Estimated by a model fitted to DFT

Calculations on a Sn_Al substitution beside a Be_Al substitution in wurtzite AlN with ML-predicted HSE06 yield a neutral-state association energy of 4.39 eV.

Calculations on Ga at a Si site next to Pd at a Si site in diamond cubic Si (space group Fd-3m) with ML-predicted HSE06 yield a binding energy (positive if they attract) (between neutral defects) of 1.16 eV.

Calculations on the Te-on-O substitution immediately neighbouring substitutional Li on the Ga site in β-Ga2O3 (space group C2/m) with ML-HSE06 yield a complex binding energy with E_F at the host's own trapped hole's level of 4.89 eV.

With ML-estimated HSE06, we obtain for the Fe_i defect with the S_O substitutional defect as its nearest neighbour in monoclinic HfO2 a binding energy (positive if they attract) (between neutral defects) of 0.46 eV.

Calculations on the C_O-Cu_i pair in bixbyite Sc2O3 with estimated HSE06 yield a binding energy of the +7 complex of -0.69 eV.

Calculations on a nearest-neighbor pair of a Mn interstitial and interstitial C in 4H-SiC (space group P63mc) with ML-estimated HSE06 yield a binding energy at E_F = the conduction band's bottom of 2.41 eV.

With ML-predicted HSE06, we obtain for the nearest-neighbour pair of a single Be atom replacing Al and substitutional Cd on the Al site in alpha-Al2O3 a binding energy for E_F pinned at mid-gap of -0.32 eV.

With surrogate HSE06, we obtain for the Lu_Zr substitutional defect next to a single F interstitial in monoclinic ZrO2 a binding energy (positive if they attract) (Lu_Zr(-1) + F_i(+1) → Lu_Zr–F_i(0)) of 1.03 eV.

With ML-predicted HSE06, we obtain for the first-neighbour pair formed by a single C atom replacing N and a single Cr interstitial in wurtzite GaN a fixed-charge binding energy for C_N(-1) + Cr_i(+2) → C_N–Cr_i(+1) of 1.79 eV.

With ML-HSE06, we obtain for the Sb_Zr-V_Zr complex in HfZrO4 (space group Pc) (an ordered alloy) a binding energy evaluated at the conduction band's bottom of -0.42 eV.

With surrogate HSE06, we obtain for the Si_La-Zn_La complex in hexagonal La2O3 a pair binding energy at total charge -4 of 0.43 eV.